These calculated values have been blurred a little, so none is exact.

In the case of the In-F pair (In_{Ga}–F_{O}) in monoclinic gallium sesquioxide, the E_bind for neutral pair from neutral constituents (energy released on pairing) from approximate DFT-HSE06 is about -0.20 eV.
Our approximate DFT-r2SCAN estimate of the E(impurity in Si₀.₇₅Ge₀.₂₅) − E(impurity in Si) for an interfacial Zn_Ge or Zn_Si defect in the Si₀.₇₅Ge₀.₂₅/Si(001) heterostructure (incorporated dose: 1.69x10^14 at/cm2) (remark: the alloy is an ordered stand-in) is about -0.25 eV.
System: As for Si in plane 1 (site 1, with 2 Ti and 3 Si as neighbours) at a contact of amorphous Ti0.50Si0.50 on Si, wide sample 1; functional: approximate r2SCAN (VASP, relaxed); ΔE_seg (bulk reference): -1.4 eV.
For a system consisting of Zn on Al's site next to a vacancy of O in α-Al2O3 (R-3c), the approximate DFT-r2SCAN minimum energy found with respect to the nearest pair for charge +1 and defect–defect distance 4.16 Å is 0.6 eV.
Based on approximate DFT-HSE06, the transition level ε(3+/5+) measured from the VBM for the S-Li pair (S_{O}–Li_{Zn}) in wurtzite zinc monoxide (remark: Li_Zn–S_O(+5) can rearrange into a lower defect; Li_Zn–S_O(+5) may not be converged; Li_Zn–S_O(+3) has rearranged away from the named sites; Li_Zn–S_O(+3) may not be converged) is estimated at 0.10 eV.
[approximate DFT-HSE06] The E_bind for neutral pair from neutral constituents (energy released on pairing) for the Mn-Be pair (Mn_{Ga}–Be_{Ga}) in hexagonal gallium mononitride is about 0.75 eV.
